Estimates, from a fitted model

# ML-estimated highest Γ-point phonon frequency [cm⁻¹]; ML-estimated melting point [K]
cesium arsenic bromide: 236 870
Br₆InRb₃: 201 840
Cu₂HPS₅: 1565 800
Cd(ScTe2)2: 231 1400
Ge₄La₂LiSb₂: 288 1200
Sr2Si2BeO7: 1079 1900
Cu₃MgO₁₂Ti₄: 746 1800
Cs2PbF6: 516 790
ruthenium sesquioxide: 653 1600
Mo₀.₆W₀.₄F₃: 616 860
Dy₃La₄Li₃S₆Se₆: 349 1600
O₁₃S₂Sc₂Sr₂Ti: 1166 1500
Ag₃BiSe₄: 189 870
GeMgS₂: 348 1200
BeGe₃S₆Te: 611 960
BrCo: 248 900
NaGaSe2: 262 1000
BiGaP₂Se₆: 487 860
Mg₁.₉₉Zn₀.₀₁SiO₄: 960 2200
Ge₈O₄Sm₇V: 430 1700
GeO₁₀Te₂Zn₃: 865 1300
Cu₂HO₅Sb [P2₁/c, no. 14]: 2215 1200
EuGaSnH: 737 930
NdN₀.₉O₄F₀.₁: 1377 1200